Surrogate-model predictions

{"compound": "zinc-blende GaP", "system": "Si_Ga-Ti_Ga pair", "method": "estimated HSE06", "charge-conserving binding energy for Si_Ga(+1) + Ti_Ga(-1) → Si_Ga–Ti_Ga(0) [eV]": 0.44}
{"compound": "bulk 2H-WSe2", "system": "interstitial Be next to interstitial N", "method": "estimated HSE06", "binding energy (positive if they attract) (Be_i(+1) + N_i(0) → Be_i–N_i(+1)) [eV]": 1.84}